- ordered Sr0.5Ca0.5Li2MgCl6 (R3): ML-r²SCAN+U electron band mass 0.5 m_0
- Sr4SiN4 (P42/nmc): ML-r²SCAN+rVV10 electron band mass 0.4 m_0